Estimated by a model fitted to DFT

At the ML-r2SCAN+rVV10 level, a VN (100) [Fm-3m]/Ge (110) [Fd-3m] junction (remark: this method failed a lab check: work of separation) shows a work of interfacial separation of 1.38 J m-2.
At the ML-r2SCAN+rVV10 level, Pm-3m YbHg(110) on P4/nmm ZrSiS(001) shows a work of interfacial separation of 1.44 J m-2.